Surrogate-model predictions

{"compound": "tetragonal Fe2B(001) on cubic LuIr2(110)", "method": "ML-estimated r2SCAN+rVV10", "work of separation [J/m^2]": 4.8}
{"compound": "Al3Sc(111) on PdSi(011) (MnP structure)", "method": "ML-estimated r2SCAN+rVV10", "remark": "this method has passed no lab check, and failed one on pairs that react", "work of separation [J/m^2]": 2.57}
{"compound": "hexagonal WN(0001) on orthorhombic LaRhO3(110)", "method": "ML-estimated r2SCAN+rVV10", "remark": "this method failed a lab check: work of separation", "work of separation [J/m^2]": 3.23}
{"compound": "Fm-3m Cu(111) on Cmcm TaB(111)", "method": "ML-estimated r2SCAN+rVV10", "work of separation [J/m^2]": 3.73}